Machine-learning estimates, not calculations

Calculations on Ta(100) deposited on Ba₂ZnN₂(101) with ML-predicted r2SCAN+rVV10 (remark: this method failed a lab check: work of separation) yield a work per unit area to separate the interface into two free surfaces of 1.56 J m⁻².

With ML-predicted r2SCAN+rVV10, we obtain for LaPt₂(110) deposited on GdScO₃(001) (remark: this method failed a lab check: work of separation) a work per unit area to separate the interface into two free surfaces of 1.92 J m⁻².

With ML-predicted r2SCAN+rVV10, we obtain for P6422 TaSi2(10-11) on Pnma BaSi2O5(100) (remark: this method failed a lab check: work of separation) a work per unit area to separate the interface into two free surfaces of 0.63 J m⁻².

Calculations on SrTl(111) deposited on cubic C(111) with ML-predicted r2SCAN+rVV10 (remark: this method failed a lab check: work of separation) yield a work per unit area to separate the interface into two free surfaces of 2.36 J m⁻².

With ML-predicted r2SCAN+rVV10, we obtain for I4/mcm Ta2Si(112) on Pm-3m LaCd(111) a work per unit area to separate the interface into two free surfaces of 2.69 J m⁻².

With ML-predicted r2SCAN+rVV10, we obtain for Pbca PdS2(001) on R-3m NaYS2(10-14) a work per unit area to separate the interface into two free surfaces of 0.58 J m⁻².

Calculations on BaCu₂O₂(001) deposited on BiOBr(001) with ML-predicted r2SCAN+rVV10 yield a work per unit area to separate the interface into two free surfaces of 0.58 J m⁻².

With ML-predicted r2SCAN+rVV10, we obtain for YI₃(0001) deposited on Ag₂GeS₃(010) a work per unit area to separate the interface into two free surfaces of 0.23 J m⁻².